Machine-learning estimates, not calculations

Task: estimate the surrogate r2SCAN+rVV10 result for orthorhombic CrB(010) covered by cubic Fe(111).
Answer: work of separation 4.52 J/m²

Q: What does surrogate r2SCAN+rVV10 give for Pm-3n Nb3Pt(110) on Fm-3m Yb(100)?
A: The work of separation is 3.11 J/m².